- Sr₄ZrSb₄ (space group P4̄3n): ML-r²SCAN+rVV10 net magnetic moment μ 0.000 μ_B/atom
- BaCu2Al (space group R-3m): ML-r²SCAN elastic modulus (E) 59 GPa
- K₂Ge₃As₃ (space group Pnnm): ML-r²SCAN+rVV10 predicted ∂Eg/∂(ln V) 0.94 eV
- SrGaO₂Cl (space group C2/m), absolute temperature 300 K: ML-r²SCAN Λ_median of heat-carrying phonons 18.9 nm
- La2Rh4BiAs3 (space group P-4m2): ML-r²SCAN intensity reflection coefficient at 633 nm 48.2 %
- RbGaCr2O8 (space group C2/m): ML-r²SCAN shifted to the HSE06 gap ideal PCE at 0.5 μm absorber thickness (direct transitions only) 0.3 %
- Sn₂(BF₄)F₃ (space group Pnma): ML-r²SCAN+rVV10 cv at 298 K 0.510 kJ/(kg K)
- rubidium tetrafluoroaurate (RbAuF₄) (space group I4/mcm): ML-r²SCAN+SOC CB spin splitting 0.0 meV
- BaCuBiP (space group P4/nmm): ML-r²SCAN+rVV10 FM stabilisation energy against the most favourable competing order -1 meV per magnetic atom
- cubic SiC₂N₄(111) covered by tetragonal TiH₂(101): ML-r²SCAN+rVV10 with HSE06 band edges (remark: this method failed a lab check) φBp 2.99 eV
- Ho₁₀Mn₃Fe₂Ge₁₀ (space group P3): ML-r²SCAN B/G 1.47
- Ag₂ZnIn₂S₅ (space group Cm), Hᵢ defect, defect formation energy minimized over growth conditions: ML-r²SCAN with HSE06 band edges (remark: further charges may be stable) formation energy at the VBM for charge state -1 2.92 eV
- P2TeS6 (space group R3): ML-r²SCAN+rVV10 and r²SCAN maximum g33 over all directions 136 mV m/N
- Mg₃FeO₄ (space group P2₁/m), V_O[0] defect, at the O-rich extreme: ML-r²SCAN+rVV10 unrelaxed E_form 6.3 eV
- TiCoPtIn (space group F4̄3m): ML-r²SCAN universal elastic anisotropy index 1.59
- R-3c Al2O3(0001) on I-42d CuBS2(103): ML-r²SCAN+rVV10 with HSE06 band edges electron barrier from CuBS₂ into Al₂O₃ 3.60 eV
- LuMg₄Cu₃Si (space group C2/m): ML-r²SCAN intensity reflection coefficient at 550 nm 62.8 %
- Ca₃Cr₂O₆ (space group I4/mmm), absolute temperature 300 K: ML-r²SCAN+U lattice thermal conductivity (kL) 3.9 W/m-K
- Ag₈SiS₆ (space group Pmn2₁), Cd_Ag defect: ML-DD-RSH-CAM (remark: further charges may be stable) (0/1-) acceptor level below the conduction band 0.01 eV
- lutetium tantalate (LuTaO₄) (space group C2/c), V_O defect, defect formation energy minimized over growth conditions: ML-r²SCAN with HSE06 band edges (remark: further charges may be stable) formation energy at the VBM for charge state -1 6.77 eV
- RaBiVO₅ (space group C2/c): ML-r²SCAN shifted to the HSE06 gap refractive-index anisotropy at 589 nm 0.104
- ScY₄Cu₅ (space group P4/mmm): ML-r²SCAN Im ε_inter at ħω = 1.5 eV 7.6
- K6RaBr8 (space group Fm-3m): ML-r²SCAN+rVV10 shifted to the HSE06 gap Abbe number (νd) 38.4
- Ni2HfO4 (space group P2/c): ML-r²SCAN+U calculated density 7.82 g/cm3
- VPd₆Zn₅ (space group Cmmm): ML-r²SCAN intensity reflection coefficient at 550 nm 60.9 %
- Co₂HfZn (space group Fm3̄m): ML-r²SCAN αs (opaque sample) 45.6 %
- CdTiZrO₅ (space group Cc): ML-r²SCAN m*_DOS,h 6.3 mₑ
- ScZr₂W₃ (space group P4/mmm): ML-r²SCAN stiffness coefficient c66 50.5 GPa
- Mn₄Zn₂Au₅ (space group I4̄m2): ML-r²SCAN total density of states (TDOS) at EF 0.319 per eV per atom
- SrSiPt (space group Pmmn): ML-r²SCAN+rVV10 −ε1/ε2 at 633 nm 0.20
- Mn₂AlSi₃ (space group Amm2): ML-r²SCAN B/G 1.39
- PdRhSn (space group P6̄2m): ML-r²SCAN stiffness coefficient c11 234 GPa